Estimated by a model fitted to DFT

## P63/mmc TiSe(10-10) on Fd-3m LuIr2(110)
surrogate r2SCAN+rVV10 results
work of separation: 2.84 J m-2

## orthorhombic platinum digermanide (101)/cubic ZrRh3(100) stack
surrogate r2SCAN+rVV10 results
work of separation: 3.77 J m-2

## rhombohedral lanthanum aluminate (01-12)/antiperovskite Sr3BiN(100) stack
surrogate r2SCAN+rVV10 results
work of separation: 2.06 J m-2

## tetragonal barium titanate (100)/cubic magnesium stannide (110) stack
surrogate r2SCAN+rVV10 results
work of separation: 1.19 J m-2

## cubic potassium magnesium fluoride (100)/orthorhombic distrontium silicide (001) stack
surrogate r2SCAN+rVV10 results
work of separation: 0.71 J m-2

## AlB2-type ThNi2(10-11)/cubic rubidium sulfide (110) stack
surrogate r2SCAN+rVV10 results
remark: this method failed a lab check: work of separation
work of separation: 0.83 J m-2

## C15 NdPt2(100)/hexagonal beryllium(10-10) stack
surrogate r2SCAN+rVV10 results
work of separation: 3.25 J m-2

## cubic cobalt monosilicide (100)/hexagonal aluminum diboride (10-12) stack
surrogate r2SCAN+rVV10 results
work of separation: 3 J m-2

## trigonal silicon ditelluride (0001)/tetragonal V3B2(201) stack
surrogate r2SCAN+rVV10 results
work of separation: 2.44 J m-2

## P42/mnm MgH2(100) on R-3m CaCN2(11-20)
surrogate r2SCAN+rVV10 results
work of separation: 0.57 J m-2

## rock-salt neodymium monotelluride (100)/rock-salt lutetium nitride (100) stack
surrogate r2SCAN+rVV10 results
remark: this method failed a lab check: work of separation
work of separation: 0.69 J m-2

## trigonal silver subfluoride (10-10)/orthorhombic silicon diselenide (010) stack
surrogate r2SCAN+rVV10 results
remark: this method failed a lab check: work of separation
work of separation: 0.44 J m-2

## orthorhombic strontium stannate (001)/orthorhombic barium titanate (010) stack
surrogate r2SCAN+rVV10 results
work of separation: 2.89 J m-2

## hexagonal ruthenium(0001)/cubic FeNi3(100) stack
surrogate r2SCAN+rVV10 results
work of separation: 5.04 J m-2

## Pm-3m HoRh(111) on Pm-3m YPd3(111)
surrogate r2SCAN+rVV10 results
work of separation: 3.09 J m-2

## I4/mmm Ca4P2O(001) on F-43m ThNiSn(110)
surrogate r2SCAN+rVV10 results
work of separation: 1.35 J m-2

## β-Mo2N(001)/orthorhombic Na2PtO2(001) stack
surrogate r2SCAN+rVV10 results
remark: this method failed a lab check: work of separation
work of separation: 1.23 J m-2

## orthorhombic Y3Ge5(011)/hexagonal technetium(10-10) stack
surrogate r2SCAN+rVV10 results
work of separation: 3.39 J m-2

## Hf(0001) on LaAlO3(10−14) (rhombohedral perovskite structure)
surrogate r2SCAN+rVV10 results
remark: this method failed a lab check: a work of adhesion's change between two substrates
work of separation: 2.4 J m-2

## cubic cesium hydride (100)/rock-salt magnesium oxide (100) stack
surrogate r2SCAN+rVV10 results
work of separation: 0.28 J m-2

## orthorhombic BaPd(111)/delafossite PtCoO2(01-12) stack
surrogate r2SCAN+rVV10 results
work of separation: 1.71 J m-2

## Pm-3m BaNbO3(100) on Pm-3m Cu3Au(100)
surrogate r2SCAN+rVV10 results
work of separation: 1.82 J m-2

## fcc lead(100)/ZrSi2-type hafnium digermanide (010) stack
surrogate r2SCAN+rVV10 results
work of separation: 1.33 J m-2

## monoclinic XeF3(11-1)/cubic lead selenide (100) stack
surrogate r2SCAN+rVV10 results
work of separation: 1.52 J m-2